Wherever a method is named below, the value is a machine-learned estimate of what it would give, not a calculation or measurement. Some random noise has been added.

The ML-r²SCAN relaxed interfacial work of separation for the Al(001)/C49-structured TiSi2(001) interface after the addition of Zr at a coverage of 1/4 ML (remark: not checked against measurements) is about 2.70 J/m².
The ML-r²SCAN prediction for the relaxed work of separation (impurity left on the energetically preferred surface) of the Pt(111)/Ta3N5(110) stack with Al at a coverage of 0.81 ML between the layers (remark: not checked against measurements) is 1.54 J/m².
For the interface between Li(110) and HfC(110) containing Zr at 9.3 atoms per nm² (remark: not checked against measurements), ML-r²SCAN gives the work of separation as about 1.7 J/m².
Within the ML-r²SCAN approximation, the work of separation for the Rh(001)-on-baddeleyite-structured HfO2(-111) interface carrying 3.4 atoms/nm² of B (remark: not checked against measurements) takes the value 0.9 J/m².
The ML-r2SCAN+rVV10 value of the relaxed work of separation for In(101) on Ni2Si(210) with 8.9e14 atoms/cm² of O between them (remark: this method has passed no lab check, and failed one on pairs that react) is 1.7 J/m².
For Ag(111) bonded to Pd2Si(11-21) with C at 4.7 atoms per nm² in between (remark: this method has passed no lab check, and failed one on pairs that react), the relaxed film-substrate work of separation at the ML-r2SCAN+rVV10 level of theory is 1.96 J/m².
ML-r²SCAN work of separation for the interface between K(110) and TiC(110) containing S at 7.6 atoms per nm² (remark: not checked against measurements): 1.6 J/m².
For the interface between Ba(110) and MgO(001) containing Al at a coverage of 0.83 ML (remark: this method failed a lab check: a work of adhesion's change between two substrates), we find the ML-r2SCAN+rVV10 relaxed work of adhesion to be 0.3 J/m².
The relaxed work of adhesion that ML-r2SCAN+rVV10 assigns to Re(0001) in contact with MoSi2(001) across an interface containing N at 0.27 monolayer coverage (remark: this method has passed no lab check, and failed one on pairs that react) is 3.13 J/m².
This section concerns the Sc(0001)/bixbyite-structured In2O3(110) interface after the addition of S at 0.93 monolayer coverage (remark: this method failed a lab check: a work of adhesion's change between two substrates), whose work of adhesion (energy per area to part the interface into relaxed surfaces, leaving the impurity where the energy is lower) in ML-r2SCAN+rVV10 is about 5.3 J/m².
Using ML-r²SCAN, we find that the work of separation (relaxed separated slabs minus the joined interface, per unit area, with the impurity on its preferred side) for MoO2(100) coated with Ag(001), with 9.1 atoms/nm² of C at the boundary (remark: not checked against measurements) is about 0.7 J/m².
ML-r2SCAN+rVV10 | Fe(110) in contact with Co-terminated CoSi(111) across an interface containing Mn at 13.6 atoms per nm² (remark: this method has passed no lab check, and failed one on pairs that react) | relaxed work of separation (impurity left on the energetically preferred surface) | 3.49 J/m²
If ML-r2SCAN+rVV10 is used for the Cd(0001)-on-CoSi(110) interface carrying an amount of O equivalent to 1/4 ML (remark: this method has passed no lab check, and failed one on pairs that react), the resulting relaxed separation energy per unit area is 1.0 J/m².
The entry for the interface between La(111) and TiN(001) containing an amount of N equivalent to 0.94 ML (remark: not checked against measurements) records the ML-r²SCAN relaxed work of adhesion as about 0.46 J/m².
Going by ML-r²SCAN, the separation energy per unit area (after relaxation, impurity kept on the side that minimizes the energy) for an overlayer of Au(111) on Ti-terminated PbTiO3(100) with 4.6e14 atoms/cm² of N at the buried interface (remark: not checked against measurements) should be 0.40 J/m².
For the interfacial work of separation of TiN(001) on YF3(010) with O at 0.58 monolayer coverage trapped beneath the film (remark: not checked against measurements), ML-r²SCAN yields 0.09 J/m².
Within ML-r2SCAN+rVV10, the work of separation (relaxed separated slabs minus the joined interface, per unit area, with the impurity on its preferred side) for an overlayer of Rh(001) on AlF3(10-10) with F at a dose of 1.1e15 cm^-2 at the buried interface (remark: this method failed a lab check: a work of adhesion's change between two substrates) comes to 0.22 J/m².
Estimated impurity-modified work of separation for Rh(001)/Sc2O3(110) with Ti at 7.3 atoms per nm² between film and substrate (remark: not checked against measurements) (ML-r²SCAN): about 2.2 J/m².
